Ni4PdPt3 (space group P4mm, No. 99) by ML-r2SCAN => absolute DOS spin polarization at EF 62.7 %